| Formula | Space group | Method | Result |
|---|---|---|---|
| Ga1 Mn1 P1 | Fdd2, #43 | ML-DFT-r2SCAN | bulk modulus K 82 GPa |
| Ba3Lu2Zr3Pt6O24 | P-1 | ML-DFT-r2SCAN | electron band mass 3.1 m_e |